These calculated values have been blurred a little, so none is exact.

Entry for B6P(10-11) [R-3m] grown on AlInAs2(112) [P-4m2] [zincblende (110)]: approximate r2SCAN+rVV10 with HSE06 band edges valence offset (film less substrate) = about -0.4 eV.
Approximate r2SCAN+rVV10 with HSE06 band edges puts the valence offset (film less substrate) for C2/c LuNbO4(010) on Pbcn BiVO4(010) at about -0.15 eV.
In approximate r2SCAN+rVV10 with HSE06 band edges, the valence offset (film less substrate) associated with P-4m2 Si3Ge(112) [diamond structure (110)] on F-43m LiZnP(110) is about 0.08 eV.
Modelling Ba2ZrS4(001) [I4/mmm] grown on KPrS2(0001) [R-3m] (remark: 4f levels left out) with approximate r2SCAN+rVV10 with HSE06 band edges, one finds that the valence offset (film less substrate) is -1.89 eV.
Next is Si(100) [Fd-3m] grown on PbSe(100) [Fm-3m], where approximate r2SCAN+rVV10 with HSE06 band edges puts the valence offset (film less substrate) at about -0.31 eV.
The approximate r2SCAN+rVV10 with HSE06 band edges value of the valence offset (film less substrate) for Pbca ZnAs(010) on C2/m Gd3BiO3(100) (remark: 4f levels left out) is about -0.7 eV.
Entry for Pr2O2Se(0001) [P-3m1] grown on MgO2H2(0001) [P-3m1] (remark: 4f levels left out): approximate r2SCAN+rVV10 with HSE06 band edges valence offset (film less substrate) = 1.96 eV.
The approximate r2SCAN+rVV10 with HSE06 band edges number for the valence offset (film less substrate) of LaYO3(100) [Pnma] grown on TiPtGe(110) [F-43m] is -2.6 eV.
Estimated valence offset (film less substrate) for LiOH(001) [P4/nmm] grown on Ba2ZrS4(001) [I4/mmm] (approximate r2SCAN+rVV10 with HSE06 band edges): about -1.79 eV.
